Estimates for ideal, clean interfaces

PbSb2O6(10-12) (P-31m)/CaHCl(001) (P4/nmm) interface | surrogate r2SCAN+rVV10 | work of separation (WoS): 0.65 J m⁻²